Machine-learning estimates, not calculations

When As interstitial migration in cubic ZnTe (F4̄3m, cubic) (zinc-blende, charge state +2) is calculated with ML-estimated r2SCAN, the migration barrier is 0.64 eV.